Ba5Pt5Zn2 (space group C2/m) | ML-DFT-r2SCAN | interband part of Im ε(ω) at a photon energy of 5 eV 5.17
YBi2S4 (space group Cmmm) | ML-DFT-r2SCAN | interband part of Im ε(ω) at a photon energy of 5 eV 8.01
Sr3Mg2Zn2 (space group C2/m) | ML-DFT-r2SCAN | interband part of Im ε(ω) at a photon energy of 5 eV 2.32
TaInCoNi (space group Pmm2) | ML-DFT-r2SCAN | interband part of Im ε(ω) at a photon energy of 5 eV 11.5
MnNbV6C4 (space group P-6m2) | ML-DFT-r2SCAN | interband part of Im ε(ω) at a photon energy of 5 eV 12.3
Pt3GaAl2 (space group P21/m) | ML-DFT-r2SCAN | interband part of Im ε(ω) at a photon energy of 5 eV 7.97
Ba2CaPd6Pt3 (space group R-3m) | ML-DFT-r2SCAN | interband part of Im ε(ω) at a photon energy of 5 eV 5.97
Fe3Co19Ni2Ge9As (space group P-3m1) | ML-DFT-r2SCAN | interband part of Im ε(ω) at a photon energy of 5 eV 8.6
Cu2TeI2 (space group C2/m) | ML-r2SCAN+rVV10 | interband part of Im ε(ω) at a photon energy of 5 eV 6.20
MgTa2V6Fe3 (space group P-3m1) | ML-DFT-r2SCAN | interband part of Im ε(ω) at a photon energy of 5 eV 10.1
Sr2Ir2In3Cr (space group Pm) | ML-DFT-r2SCAN | interband part of Im ε(ω) at a photon energy of 5 eV 5.11
Ca2Pd5Zn5 (space group R32) | ML-DFT-r2SCAN | interband part of Im ε(ω) at a photon energy of 5 eV 4.47
Cu2ZnGe (space group I-4m2) | ML-DFT-r2SCAN | interband part of Im ε(ω) at a photon energy of 5 eV 7.25
Ti3Os2Bi2 (space group I4/mmm) | ML-DFT-r2SCAN | interband part of Im ε(ω) at a photon energy of 5 eV 11.4
La2Cu3AgSn4 (space group P-4m2) | ML-DFT-r2SCAN | interband part of Im ε(ω) at a photon energy of 5 eV 7.73
CaIrZn11 (space group C2/m) | ML-DFT-r2SCAN | interband part of Im ε(ω) at a photon energy of 5 eV 5.73
CrPt2Ag (space group P4/mmm) | ML-DFT-r2SCAN | interband part of Im ε(ω) at a photon energy of 5 eV 5.83
BaMn3Ge2 (space group P63/mmc) | ML-DFT-r2SCAN | interband part of Im ε(ω) at a photon energy of 5 eV 8.06
Cs3Mn2O8 (space group R-3m) | ML-r2SCAN+U | interband part of Im ε(ω) at a photon energy of 5 eV 1.72
SrRhCu2Al4 (space group R-3m) | ML-DFT-r2SCAN | interband part of Im ε(ω) at a photon energy of 5 eV 6.73
ZrInCoPd13Au15 (space group P4/nmm) | ML-DFT-r2SCAN | interband part of Im ε(ω) at a photon energy of 5 eV 5.56
Sm10Te19 (space group P42/n) | ML-DFT-r2SCAN | interband part of Im ε(ω) at a photon energy of 5 eV 10.4
La6Au5Ge (space group Immm) | ML-DFT-r2SCAN | interband part of Im ε(ω) at a photon energy of 5 eV 8.22
Ga2Sr2BiSbN (space group I4mm) | ML-r2SCAN+rVV10 | interband part of Im ε(ω) at a photon energy of 5 eV 8.06